Estimated by a model fitted to DFT

compound, functional, remark, work of separation per unit area [J m-2]
I4/mcm Zr2Ni(110) on P6/mmm ScB2(10-11), surrogate r2SCAN+rVV10, -, 3.59
InNbO4(11-1) with a Pb(100) overlayer, surrogate r2SCAN+rVV10, this method failed a lab check: work of separation, 0.48
Te(10-10) with a TaN(11-20) (P-62m) overlayer, surrogate r2SCAN+rVV10, this method failed a lab check: work of separation, 0.41
AgLaOS(001) with a hexagonal YSi2(10-10) overlayer, surrogate r2SCAN+rVV10, this method failed a lab check: work of separation, 1.83
Ge2ON2(100) with a Ta5Ge3(101) overlayer, surrogate r2SCAN+rVV10, this method failed a lab check: work of separation, 3.51
I4/mcm Zr2Si(001) on R3m RbIO3(11-20), surrogate r2SCAN+rVV10, this method failed a lab check: work of separation, 6.24
P63/mmc TiSe(10-10) on P-3m1 Sm2O2Se(01-11), surrogate r2SCAN+rVV10, this method failed a lab check: work of separation, 0.74
Pm(0001) with a SrAg5(0001) overlayer, surrogate r2SCAN+rVV10, -, 2.25
SnO(001) with a BaO2(001) overlayer, surrogate r2SCAN+rVV10, -, 0.37
CaS(100) with a CsPbF3(110) overlayer, surrogate r2SCAN+rVV10, -, 0.7
Ta2C(0001) with a Ta5N6(0001) overlayer, surrogate r2SCAN+rVV10, -, 2.8
UO3(100) with a Pd(100) overlayer, surrogate r2SCAN+rVV10, this method failed a lab check: work of separation, 1.15
BaMg2P2(10-11) with a VB(010) overlayer, surrogate r2SCAN+rVV10, this method failed a lab check: work of separation, 1.58
Pnma MoGe2(001) on I41/amd WB(001), surrogate r2SCAN+rVV10, -, 3.42
I41/amd Mo2N(101) on Cmcm YGe3(010), surrogate r2SCAN+rVV10, -, 3.99
Immm Ti3B4(001) on P4/mmm MnPd(110), surrogate r2SCAN+rVV10, -, 3.28